amorphous In₀.₁₁Ge₀.₂₁Te₀.₆₈ | ML-r²SCAN+rVV10 (remark: a learned potential made the glass) | tensile modulus 23.0 GPa
amorphous Ge25Si34Te25Se16 | ML-r²SCAN+rVV10 (remark: a learned potential made the glass) | tensile modulus 39.9 GPa